ML estimates for possibly hypothetical materials (not simulated directly):

We ran ML-HSE06 on La3H18C6N4O2 [P21/c, monoclinic] and found that its predicted band-gap energy is 3.5 eV. We ran ML-RPBE on the (110) surface of Ga2SeO5 [Immm] and found that its adsorption energy of atomic oxygen at the GGA-RPBE level is 3.1 eV. We ran ML-r2SCAN+rVV10 with HSE06 band edges on the PtTe2–GaSe monolayer interface (remark: this method failed a lab check) and found that its Schottky barrier height for electrons is 1.0 eV. When Ti2AlN deposited on BP(001) is calculated with ML-r2SCAN, the γ_int is -0.2 J/m2.